# Properties predicted by machine learning for materials that may not exist (not first-principles results)

With an ML model of a dielectric-dependent hybrid with spin–orbit coupling, we obtain for the BiYO₃/Pb₀.₅Sr₀.₅HfO₃ heterojunction, (001) orientation, at the in-plane lattice constant of BaSnO₃ (remark: this method failed a lab check) a valence band offset Ev(BiYO₃) − Ev(Sr₀.₅Pb₀.₅HfO₃) of 0.24 eV.

Calculations on the β-Ga₁.₅Al₀.₅O₃/β-Al₀.₇₅In₀.₅Ga₀.₇₅O₃ heterojunction, (010) orientation, at the in-plane lattice constant of β-Al₀.₅In₀.₂₅Ga₁.₂₅O₃ with an ML model of a dielectric-dependent hybrid with spin–orbit coupling (remark: this method failed a lab check) yield a valence band offset Ev(β-Al₀.₅Ga₁.₅O₃) − Ev(β-Al₀.₇₅In₀.₅Ga₀.₇₅O₃) of 0.04 eV.

With an ML model of a dielectric-dependent hybrid with spin–orbit coupling, we obtain for Ba0.5Pb0.5TiO3/LaSc0.75In0.25O3 on LaScO3(001) (remark: this method failed a lab check) a valence band offset Ev(Ba₀.₅Pb₀.₅TiO₃) − Ev(LaSc₀.₇₅In₀.₂₅O₃) of 0.82 eV.

Calculations on PbTiO3/PbHfO3 on Ba0.5Ca0.5SnO3(001) with an ML model of a dielectric-dependent hybrid with spin–orbit coupling (remark: this method failed a lab check) yield a valence band offset Ev(PbTiO₃) − Ev(PbHfO₃) of 0.25 eV.